Estimates, from a fitted model

Columns: ML-estimated melting point [K]; ML-estimated characteristic Debye temperature [kelvin]; ML-estimated volume per atom [Å³]; ML-estimated ΔH_f [eV/atom]
Te5Al3 | 1191 195 32.2 -0.67
cesium hafnium bromide | 1123 122 35.5 -1.98
Eu2 Na6 O24 Ta4 W3 | 1587 373 13.07 -2.76
Ag3 Ga3 Nd2 Se12 Yb2 | 1285 201 24.2 -1.22
P1 Sb4 Si1 Zn2 | 894 268 26.0 -0.13
Cl15 Rb7 Re2 | 757 154 30.2 -1.71
Lu26 Ru8 Sn9 | 1617 204 23.7 -0.67
Ge7 Pt3 | 1101 276 17.38 -0.34
iron dicarbide | 1649 750 8.37 0.31
Ge1 Mo1 O4 | 1532 623 10.32 -1.97
Br6 C6 | 574 168 21.3 0.10
neodymium pyrogermanate | 1739 435 13.26 -2.90
Li4Ca3Ge2O9 | 1732 555 11.43 -2.64
Sb1 Sc3 | 1971 317 23.0 -0.70
orthorhombic Cl5 Gd1 K2 (Pnma, no. 62) | 881 211 27.6 -2.46
EuSn2 | 1208 192 28.3 -0.66
Cd1 H2 | 452 243 12.43 0.17
Mn3AlCd6GaTe12 | 1104 171 31.9 -0.51
ZnPRu | 1484 368 14.00 -0.47
CoIn | 1304 303 15.56 -0.03
As3 Br11 Gd2 Ge1 | 644 142 31.6 -1.17
Li1 Sb2 | 754 216 25.4 -0.30
B1 Ge4 N4 Na1 | 1064 405 15.20 -0.26
Ce1 Si3 | 1719 413 18.33 -0.54